Surrogate-model predictions

- P4/mmm FePt(001) on I-42d AgGaSe2(110): surrogate r2SCAN+rVV10 (remark: this method failed a lab check: work of separation) work of separation 2.27 J/m^2
- Pm-3m NbRh3(100) deposited on Pm-3m FeNi3(110): surrogate r2SCAN+rVV10 work of separation 4.72 J/m^2